Estimates, from a fitted model

For each compound: ML-estimated band gap [eV]; ML-estimated volume per atom [Å³]; ML-estimated Debye temperature [kelvins]
In5 Se8 Tl1: 1.74 28 170
Be2 Fe3 O7 Rb1: 2.06 12.3 480
Li3Sb0.06N0.94: 2.12 11.6 640
Bi2S2.55Te0.45: 0.47 27 190
As1 Pr1 S1: 1.03 23 320
Na1.2Ag0.8CO3: 3.79 12.3 320
CrCl1.8F0.2: 3.12 22 220
Ca1 Gd2 O6 Ru1 [P21/c]: 1.08 12.8 410
I1 In4 Lu3 O10: 3.36 14.6 330
HSbO3: 3.93 10.3 490
S0.5Te0.5O3: 3.67 12.9 380
Ca3Si0.55Ge0.45O: 0.81 21 450
Rb2ZnGe3Se8: 2.27 29 170
NdS3: 2.10 22 280
Be1 K1 Sb1 [P63/mmc]: 1.43 27 290
In1 Na1 O6 S2: 4.82 14.0 310